# ML estimates for real and hypothetical materials

Crystal; Space group; Case; Theory; Remark; Result
P63cm GdInO3(10-10) on Fm-3m ThP(100); -; -; ML-r2SCAN+rVV10; this method failed a lab check; work of interfacial separation 2.10 J/m^2
Au in Ir at 600 K; -; -; ML-r²SCAN; -; GB segregation free energy -0.70 eV
a-(Nb2O5)0.72(Bi2O3)0.28; -; -; ML-r2SCAN with HSE06's shift; "a learned potential made the glass; this method failed a lab check"; estimated Tauc optical gap 3.91 eV
CoFe2TeSe2; Pmmn; vacancy-mediated iron self-diffusion, ion charge: 1, path: the easiest; ML-HSE06 on a learned potential's paths; -; migration barrier 1.07 eV